Neural-network predictions for known or invented materials (not calculations)

When the (211) facet of Re₁₇Fe₁₂ [I4̄3m, no. 217] is calculated with ML-r2SCAN, the E_surf is 3.0 J/m^2.
When Si0.5625Ge0.4375/Ge0.875Sn0.125 on Si0.5Ge0.5(001) is calculated with ML-HSE06+SOC (remark: this method failed a lab check), the VBM of the first layer relative to the second layer is -0.8 eV.
When the (001) surface of CoTaB2 [Amm2] is calculated with ML-RPBE, the ΔE_O (RPBE) is -0.8 eV.
When the interface of YScO₃ with SrZrO₃, (001) orientation, at the in-plane lattice constant of SrTiO₃ is calculated with an ML model of a dielectric-dependent hybrid+SOC (remark: this method failed a lab check), the VBM of the first layer relative to the second layer is 0.5 eV.
We ran ML-r2SCAN on Mo₈O₂₁ [P1̄, no. 2] (remark: without LO-TO splitting) and found that its ω_max(Γ) is 957 cm-1.
When C₂H₆N₄NaO₄P [P1̄, no. 2] (300 K) is calculated with ML-r2SCAN, the lattice thermal conductivity without isotope scattering is 1.6 W/mK.
When Na14Li21Ta2Nb3N20 [Pmm2] is calculated with ML-HSE06, the estimated band gap Eg is 3.1 eV.
When amorphous B2Ti2O7 on SiGe3 is calculated with ML-r2SCAN with hybrid band edges (remark: a learned potential made the glass; this method failed a lab check), the conduction band discontinuity (insulator relative to the semiconductor) is 1.3 eV.